## TmRu₂Ir₂Sb₁₂ in C2/m
ML-r2SCAN results
modulus of elasticity in shear: 64 GPa

## Ca₃Ga₃Ge₂TaO₁₄ in P321
ML-PBEsol results
formation energy: -2.40 eV/atom